Mg6In5Ge (P2/m) by ML-r2SCAN -> plasma energy 7.82 eV